Calculated results with some random noise added

Q: What does approximate HSE06 give for the Zr_Al-Zr_Al complex in alpha-aluminum(III) oxide?
A: The association energy for Zr_Al^0 + Zr_Al^+1 -> (Zr_Al–Zr_Al)^+1 (energy released on pairing) is 0.6 eV.